Values estimated by a neural network for possibly hypothetical materials (not first-principles results):

1. Sc3CrC3 in Cm: ML-r²SCAN plasma frequency 1.9 eV
2. Y5Ag2In in Cm: ML-r²SCAN plasma frequency 1.8 eV
3. ZrNb3Co18Ni6Te16 in P3m1: ML-r²SCAN plasma frequency 1.2 eV
4. HfNi2Si3 in I4/mmm: ML-r²SCAN plasma frequency 3.7 eV
5. Sr3GeZn3 in Imm2: ML-r²SCAN plasma frequency 2.9 eV
6. Ca2Zn25Fe5 in P6/mmm: ML-r²SCAN plasma energy in r2SCAN 3.0 eV
7. Cu3Bi2S2 in I2_13: ML-r2SCAN+rVV10 plasma frequency 3.4 eV
8. Ni3LaSeO3 in R3m: ML-r²SCAN plasma frequency 1.9 eV